ML-HSE06+SOC gives GaAs0.5625P0.4375/In0.4375Ga0.5625P on GaAs(001) (remark: this method failed a lab check) a valence band lineup (GaAs0.5625P0.4375 measured from In0.4375Ga0.5625P) of 0.33 eV.
ML-HSE06+SOC gives the junction between Cd0.625Zn0.375S and MgS on a (001) ZnSe substrate (remark: this method failed a lab check) a valence band lineup (Zn0.375Cd0.625S measured from MgS) of 0.98 eV.
ML-HSE06+SOC predicts that the junction between In0.4375Al0.3125Ga0.25As and InP on a (110) GaAs substrate (remark: this method failed a lab check) has a valence band lineup (In0.4375Al0.3125Ga0.25As measured from InP) of 0.26 eV.
ML-HSE06+SOC predicts that InAs/InAs0.625P0.1875Sb0.1875 on InP(001) (remark: this method failed a lab check) has a valence band lineup (InAs measured from InAs0.625P0.1875Sb0.1875) of -0.19 eV.
ML-HSE06+SOC predicts that the junction between Cd0.8125Zn0.1875Se and MgSe0.625S0.375 on a (001) Zn0.25Cd0.75Se substrate (remark: this method failed a lab check) has a valence band lineup (Zn0.1875Cd0.8125Se measured from MgS0.375Se0.625) of 0.88 eV.
ML-HSE06+SOC gives the junction between GaAs and ZnTe0.3125Se0.6875 on a (110) Ge substrate (remark: this method failed a lab check) a valence band lineup (GaAs measured from ZnSe0.6875Te0.3125) of 0.37 eV.
ML-HSE06+SOC predicts that the junction between InSb0.125As0.875 and AlSb0.75As0.25 on a (001) GaSb substrate (remark: this method failed a lab check) has a valence band lineup (InAs0.875Sb0.125 measured from AlAs0.25Sb0.75) of 0.04 eV.
ML-HSE06+SOC predicts that the junction between In0.375Al0.0625Ga0.5625As0.125Sb0.875 and Al0.1875Ga0.8125As0.75P0.25 on a (001) AlAs0.25Sb0.75 substrate (remark: this method failed a lab check) has a valence band lineup (In0.375Al0.0625Ga0.5625As0.125Sb0.875 measured from Al0.1875Ga0.8125As0.75P0.25) of 0.53 eV.